Properties predicted by machine learning for materials that may not exist (not calculations):

Calculations on La3Sn7 deposited on GaN(0001) with ML-r2SCAN yield an interface energy of 0.96 J/m². Calculations on Hf5Sn3 deposited on F-terminated diamond(001) with ML-r2SCAN yield an interface energy of -2.53 J/m². Calculations on NiGa on BP(001) with ML-r2SCAN yield an interface energy of 1.13 J/m². With ML-r2SCAN, we obtain for RhPb deposited on Si(110) an interface energy of -0.71 J/m². Calculations on Ni2Si deposited on AlSb(001) with ML-r2SCAN yield an interface energy of 1.16 J/m². With ML-r2SCAN, we obtain for Ni2Ge on 4H-SiC(000-1) an interface energy of 1.42 J/m². With ML-r2SCAN, we obtain for Pt deposited on Cd2SeTe(110) an interface energy of 0.58 J/m². With ML-r2SCAN, we obtain for Sc5Si3 deposited on Si(110), with segregated Hf an interface energy of 0.29 J/m².